Machine-learning estimates, not calculations

compound  case  theory  migration barrier [eV]
zinc blende AlAs  He_i migration, charge state 0  surrogate HSE  0.92